crystal	symmetry	theory	remark	result
KTa0.25Nb0.75O3/LaGaO3, coherently strained to (001)-oriented BaSnO3	-	an ML model of a dielectric-dependent hybrid + spin-orbit coupling	this method failed a lab check	VBO (KTa0.25Nb0.75O3 − LaGaO3) 0.22 eV
calcium copper phosphide Ca2CuP	Amm2, no. 38	ML-r2SCAN+rVV10	-	estimated energy band gap 0.00 eV